ML-r²SCAN with HSE06 band edges predicts that an IrGe contact on 3C-SiC(001) (remark: this method failed a lab check) has a Schottky barrier to the conduction band of 0.7 eV.
ML-r²SCAN+rVV10 with HSE06 band edges predicts that monolayer PdSe2 on HfN(100) (remark: this method failed a lab check) has a Schottky barrier to the conduction band of 1.0 eV.